Exercise 4. Use the fact that the ML-estimated coefficient of linear thermal expansion of Mn0.65Fe1.35N0.658C0.262 is 12 10⁻⁶ K⁻¹.
The ML-estimated α_L exhibited by LiAg3 is 13.5 10⁻⁶ K⁻¹.